According to ML-PBE0, Ba15MgS4F24 (space group Cm) has a predicted Eg of 5.08 eV.
At the ML-r2SCAN with HSE06's shift level, amorphous La68Bi21Sr11 oxide (remark: a learned potential made the glass; this method failed a lab check) shows a predicted optical band gap (Tauc) of 3.48 eV.
At the ML-HSE06 level, CaHgF4(100) surface (space group I4/mcm) (from the bulk band edges) shows an E_vac − E_VBM of 9.42 eV.
At the ML-r2SCAN with HSE06 band edges level, a Zr atom occupying an As lattice site in CaCuAs (space group P6_3/mmc) (growth conditions giving the lowest defect formation energy) (remark: further charges may be stable) shows a formation energy with the Fermi level at midgap of 2.74 eV.
At the ML-r2SCAN+rVV10 level, amorphous Sb36As34Te30 (remark: a learned potential made the glass) shows a material density of 5.73 g/cm³.
According to ML-r2SCAN+rVV10, Sr3Y19V3O40 (space group Pm-3m) has a B0 of 146 GPa.
According to ML-HSE06 with spin–orbit coupling, In0.4375Ga0.5625P/In0.375Ga0.625As0.4375P0.5625 on Ge(110) (remark: this method failed a lab check) has a valence band step from In0.375Ga0.625As0.4375P0.5625 to In0.4375Ga0.5625P of -0.30 eV.
According to ML-r2SCAN+rVV10, Sr6RhN(110) surface (space group C2/m) has a work function φ of 2.65 eV.
At the ML-r2SCAN+rVV10 level, amorphous Si90Al10 oxynitride with 58% N (remark: a learned potential made the glass) shows a ΔEf of -1.78 eV per atom.
According to ML-r2SCAN, Ca2ZnO3(001) surface (space group Immm) has an E_vac − E_VBM of 4.15 eV.
At the ML-r2SCAN with HSE06 band edges level, a CuSe2 contact to AlN (0001) (remark: this method failed a lab check) shows an n-type Schottky barrier height of 2.30 eV.
According to ML-r2SCAN, Te and Br on each other's sites in Co5(TeO3)4Br2 (space group C2/c) (charge: 0) has an E_f (close antisite pair) of 3.08 eV.
According to ML-r2SCAN+rVV10, amorphous Ta2O5/Bi2O3-doped TiO2 (18.5 mol% Ta2O5 and 4.9 mol% Bi2O3) (remark: a learned potential made the glass) has an E-modulus of 104 GPa.
At the ML-r2SCAN+rVV10 level, ordered CaSe0.5S0.5(001) surface (space group P-4m2) shows an E_vac − E_VBM of 5.44 eV.
At the ML-r2SCAN with hybrid band edges level, an a-TmO1.29N0.14/4H-SiC stack (remark: a learned potential made the glass; this method failed a lab check; 4f levels left out) shows a CBO (barrier for electrons) of -0.04 eV.
At the ML-r2SCAN+rVV10 with HSE06 band edges level, a N atom occupying an O lattice site in SrO (space group Fm-3m) (remark: further charges may be stable) shows a (+/0) CTL above the VBM of 1.11 eV.
At the ML-r2SCAN+rVV10 level, SiBrF3(010) surface (space group Cmc2_1) shows an E_surf of 0.08 J/m^2.
According to ML-r2SCAN, FeH27C21 (space group P-6c2) (at 300 kelvin) has an isotope-pure lattice thermal conductivity (LTC) of 2.36 W m-1 K-1.
According to ML-r2SCAN, amorphous W53B36Sn11 (remark: a learned potential made the glass) has a material density of 14.26 g/cm³.
At the ML-PBEsol level, ZrTa2Mn3 (space group P-3m1) shows a room-temperature resistivity of 14.5 uOhm cm.
At the ML-HSE06 with spin–orbit coupling level, the Si1−xGex (x = 0.78125)/AlxGa1−xAs (x = 0.0625) interface, (001) orientation, at the in-plane lattice constant of GaAs (remark: this method failed a lab check) shows a valence band step from Al0.0625Ga0.9375As to Si0.21875Ge0.78125 of 0.44 eV.
At the ML-r2SCAN level, Sc4Ru7Ge6 (space group Im-3m) shows a room-temperature resistivity of 98 uOhm cm.
At the ML-r2SCAN+rVV10 level, PdSe2Br6 (space group P-1) shows a hole effective mass of 2.34 m_e.
At the ML-r2SCAN with HSE06 band edges level, a Mo2C contact to O-terminated diamond (001) (remark: this method failed a lab check) shows an n-type Schottky barrier height of 3.28 eV.